Within ML-r2SCAN+rVV10, Zn8Mg7NaAs15 in P2_12_12_1 (T = 300 K) is found to have an isochoric heat capacity per unit volume of 1.87 MJ/(m³ K).
Within ML-r2SCAN meta-GGA, Rh6GaSc2NaO14 in F-43m (T = 300 K) is found to have an isochoric heat capacity per unit volume of 2.67 MJ/(m³ K).
Within ML-r2SCAN+rVV10, TiBa2O4 in Pnma (T = 300 K) is found to have an isochoric heat capacity per unit volume of 1.95 MJ/(m³ K).
Within ML-r2SCAN+rVV10, Bi8Te10SeS in Cm (T = 300 K) is found to have an isochoric heat capacity per unit volume of 1.20 MJ/(m³ K).
Within ML-r2SCAN meta-GGA, Mg2MoO7Se in P2_1 (T = 300 K) is found to have an isochoric heat capacity per unit volume of 2.19 MJ/(m³ K).
Within ML-r2SCAN meta-GGA, Bi2SeO6 in P2_1/c (T = 300 K) is found to have an isochoric heat capacity per unit volume of 2.11 MJ/(m³ K).
TlMnKTe2 in Pna2_1 (T = 300 K) was studied in ML-r2SCAN meta-GGA, where its isochoric heat capacity per unit volume equals 1.16 MJ/(m³ K).
BaCa2Si3O9 in P-1 (at 300 K) was studied in ML-r2SCAN meta-GGA, where its isochoric heat capacity per unit volume equals 2.12 MJ/(m³ K).
Within ML-r2SCAN meta-GGA, Ba2PO3Cl in Pnma (T = 300 K) is found to have an isochoric heat capacity per unit volume of 1.60 MJ/(m³ K).
Within ML-r2SCAN meta-GGA, AlReSi3P14Ir2Os2 in P3 (T = 300 K) is found to have an isochoric heat capacity per unit volume of 2.18 MJ/(m³ K).
Within ML-r2SCAN meta-GGA, Mg3RuO5 in Pmma (at 300 K) is found to have an isochoric heat capacity per unit volume of 3.04 MJ/(m³ K).
Within ML-r2SCAN meta-GGA, Zn2Ge2AsP3 in C2 (at 300 K) is found to have an isochoric heat capacity per unit volume of 1.80 MJ/(m³ K).
ScLuO3 in R3c (T = 300 K) was studied in ML-r2SCAN meta-GGA, where its isochoric heat capacity per unit volume equals 2.60 MJ/(m³ K).
Zn6Se5S in C2/m (T = 300 K) was studied in ML-r2SCAN meta-GGA, where its isochoric heat capacity per unit volume equals 2.10 MJ/(m³ K).
Ba2PO3N in Pnma (at 300 K) was studied in ML-r2SCAN meta-GGA, where its isochoric heat capacity per unit volume equals 1.92 MJ/(m³ K).
Gd2Ni2O5 in P-1 (at 300 K) was studied in ML-r2SCAN+U, where its isochoric heat capacity per unit volume equals 2.77 MJ/(m³ K).
C12H11Cl3N3Ru in P-1 (at 300 K) was studied in ML-r2SCAN+rVV10, where its isochoric heat capacity per unit volume equals 1.62 MJ/(m³ K).
Within ML-r2SCAN+U, NbInNi2O6 in R3 (T = 300 K) is found to have an isochoric heat capacity per unit volume of 2.90 MJ/(m³ K).
Th2N2S in P-3m1 (T = 300 K) was studied in ML-r2SCAN meta-GGA, where its isochoric heat capacity per unit volume equals 1.82 MJ/(m³ K).
Within ML-r2SCAN meta-GGA, SnTeO4 in Pnc2 (at 300 K) is found to have an isochoric heat capacity per unit volume of 2.40 MJ/(m³ K).
SnTl2As2O6 in P-3m1 (T = 300 K) was studied in ML-r2SCAN meta-GGA, where its isochoric heat capacity per unit volume equals 1.94 MJ/(m³ K).
CoTiO3 in R-3 (at 300 K) was studied in ML-r2SCAN+U, where its isochoric heat capacity per unit volume equals 3.04 MJ/(m³ K).
NbGaSr2O6 in I4/m (T = 300 K) was studied in ML-r2SCAN meta-GGA, where its isochoric heat capacity per unit volume equals 2.71 MJ/(m³ K).
Within ML-r2SCAN meta-GGA, InSrCl in R-3m (T = 300 K) is found to have an isochoric heat capacity per unit volume of 1.26 MJ/(m³ K).
Within ML-r2SCAN+rVV10, NiMn3Se3 in P6_3/m (T = 300 K) is found to have an isochoric heat capacity per unit volume of 2.04 MJ/(m³ K).
Within ML-r2SCAN meta-GGA, Sn4Zn3BaO12 in Im-3 (T = 300 K) is found to have an isochoric heat capacity per unit volume of 2.76 MJ/(m³ K).
Cu2MgV2O8 in P1 (T = 300 K) was studied in ML-r2SCAN meta-GGA, where its isochoric heat capacity per unit volume equals 2.57 MJ/(m³ K).
LuNaTe2 in R-3m (T = 300 K) was studied in ML-r2SCAN+rVV10, where its isochoric heat capacity per unit volume equals 1.33 MJ/(m³ K).
Ba3Zr5RuO8 in P3m1 (at 300 K) was studied in ML-r2SCAN meta-GGA, where its isochoric heat capacity per unit volume equals 2.24 MJ/(m³ K).
Within ML-r2SCAN+rVV10, ScBiCa3S6 in R-3c (T = 300 K) is found to have an isochoric heat capacity per unit volume of 1.70 MJ/(m³ K).
RbYbEr2SiS7 in P321 (at 300 K) was studied in ML-r2SCAN meta-GGA, where its isochoric heat capacity per unit volume equals 1.50 MJ/(m³ K).
Within ML-r2SCAN+rVV10, CsGeS3 in P-1 (T = 300 K) is found to have an isochoric heat capacity per unit volume of 1.28 MJ/(m³ K).